Ba2Pd3NiAs4 [No. 115]
functional: ML-DFT-r2SCAN
P-wave velocity VP: 4.11 km/s

Ti5MoSb3 [No. 193]
functional: ML-DFT-r2SCAN
product of resistivity and mean free path: 20.7 ×10⁻¹⁶ Ω m²

SrPd6Sb4 [P-6m2]
functional: ML-DFT-r2SCAN
interband imaginary permittivity ε″ at 3 eV: 9.4

MgB2C2 [No. 58], temperature: 300 K
functional: ML-DFT-r2SCAN
phonon thermal conductivity (κph): 46 W m⁻¹ K⁻¹

Si2O3(SeO4) [No. 31]
functional: ML-r2SCAN+rVV10 shifted to the HSE06 gap
ideal PCE at 0.5 μm absorber thickness (direct transitions only): 0.0 %

Sr5Mg2Al12In [No. 4]
functional: ML-DFT-r2SCAN
reflectance at 550 nm: 62.8 %

Ni2Sb6Au [R-3m]
functional: ML-DFT-r2SCAN
interband imaginary permittivity ε″ at 0.5 eV: 65

InTlSbF6 [No. 143]
functional: ML-r2SCAN+U+rVV10 and HSE06
maximum e31,f: 0.88 C/m2

RbCr5O8 [No. 12], temperature: 300 K
functional: ML-DFT-r2SCAN
median MFP of heat-carrying phonons: 38 nm

ZnS (100) (F-43m)/Al2O3 (0001) (R-3c) stack
functional: ML-r2SCAN+rVV10
d_min (film–substrate): 2.08 Å

Ti3BiTe [No. 11]
functional: ML-DFT-r2SCAN
phonon cut-off frequency ν_max: 271 cm⁻¹

Cd2PoSe [No. 122]
functional: ML-r2SCAN+rVV10
vib. free energy (100 K): 6.9 meV per atom